According to ML-r2SCAN+rVV10 with HSE06 band edges, monolayer ZrS3 on Rh(111) (remark: this method failed a lab check) has a φ_Bn of 0.34 eV.